Estimated by a model fitted to DFT

When a film of Nb₃Ge(110) (Pm3̄n) on Mo₂N(101) (I4₁/amd) is calculated with estimated r²SCAN+rVV10, the work of separation is 5.3 J/m².